According to ML-r2SCAN, orthorhombic Co2MgAsN in Cmcm has a formation enthalpy of -0.23 eV atom⁻¹.

According to ML-r2SCAN, melt-quenched amorphous Ge25S50Se20Si5 (remark: a learned potential made the glass) has a DC dielectric constant of 5.91.

At the ML-r²SCAN+rVV10 level, amorphous Zr37Fe25Ti24Y14 oxide (remark: a learned potential made the glass) shows an elastic modulus of 122 GPa.

At the ML-r2SCAN level, tetragonal Ni2Ge3 in P4/mmm shows a plasma energy ħω_p of 5.78 eV.

At the ML-r²SCAN+U level, monoclinic VHf2Ni3O9 in C2/m (calculated at 300 K) shows a κ_lat without phonon-isotope scattering of 6.6 W m⁻¹ K⁻¹.

According to ML-r2SCAN, hexagonal AlKGeO4 in P63 has a conduction-band effective mass of 0.48 m_e.

At the ML-HSE06 + spin-orbit coupling level, GaP/GaAs0.25P0.75 on GaAs(001) (remark: this method failed a lab check) shows a barrier height for electrons going from the first layer to the second layer of 0.12 eV.

At the ML-r2SCAN level, hexagonal Ir3BaGe2 in P6/mmm shows a plasma energy ħω_p of 5.14 eV.